We used a machine-learned model to estimate what the named method would give for every value below; these are not calculations or measurements. Some random noise has been added.

ML-predicted r2SCAN | Rh(111) on LiTaO3(10-10) (lithium niobate structure) with 1.1e15 N atoms per square centimetre trapped beneath the film (remark: not checked against measurements) | work of separation | 0.03 J/m2
ML-predicted HSE06 puts the binding energy for a complex of Re occupying one Ge site and a single H interstitial at nearest-neighbour separation in germanium (remark: all defects neutral) at about 1.7 eV.
ML-predicted HSE06 binding energy (drop in energy from two distant neutral defects to one neutral pair) for the first-neighbour pair formed by the F interstitial and Sb at a site normally held by Ge in SiGe, ordered as zinc blende (the real alloy is random): 1.3 eV.
The ML-predicted r2SCAN+rVV10 functional places the relaxed adhesion energy (work per area to split the interface, minimized over which surface keeps the impurity) for Cu(111) on WO3(010) (monoclinic tungsten trioxide structure) with 9.0e14 F atoms per square centimetre trapped beneath the film (remark: this method failed a lab check: a work of adhesion's change between two substrates) at about 0.7 J/m².
According to ML-predicted r2SCAN+rVV10, the relaxed film-substrate work of separation for an overlayer of Sn(100) on anti-anatase-type Mo2N(100) with B at a coverage of 0.80 ML at the buried interface (remark: this method has passed no lab check, and failed one on pairs that react) equals 1.6 J/m2.
For the neutral-pair binding energy (positive when the pair is more stable than its separate neutral parts) for the nearest-neighbour configuration of the S_Si substitutional defect and Se occupying one Ge site in SiGe (F-43m), the ML-predicted HSE06 value is about 2.0 eV.
